Machine-learning estimates, not calculations

Calculations on As(i) carrying total charge +1 in GeO2 (P42/mnm) (rutile) with ML-predicted r2SCAN yield a migration barrier of 0.77 eV.
With ML-r2SCAN, we obtain for mobile interstitial Cu with charge 0 in polar orthorhombic HfO2 a migration enthalpy of 1.25 eV.
With surrogate HSE06, we obtain for the +3 state of Y atom at an interstitial site in 3C-SiC a migration barrier of 2.97 eV.
Calculations on migration of interstitial W in Cu2O (Pn-3m) (cuprite, charge +1) with ML-estimated r2SCAN yield a migration barrier of 0.9 eV.